Estimated by a model fitted to DFT

Q: What does ML-predicted r2SCAN+rVV10 give for P-3m1 ZrS2(0001) on P-31m InSiTe3(0001)?
A: The interfacial work of separation is 0.27 J/m2.

Task: estimate the ML-predicted r2SCAN+rVV10 result for P63/mmc Re(0001) on Fm-3m NaBr(100) (remark: this method failed a lab check: work of separation).
Answer: interfacial work of separation 0.48 J/m2

Task: estimate the ML-predicted r2SCAN+rVV10 result for tetragonal Nb5Ge3(211) deposited on tetragonal CoSn2(101).
Answer: interfacial work of separation 2.46 J/m2

Task: estimate the ML-predicted r2SCAN+rVV10 result for I4/mcm TiSb2(112) on Fm-3m BaO(100) (remark: this method failed a lab check: work of separation).
Answer: interfacial work of separation 0.94 J/m2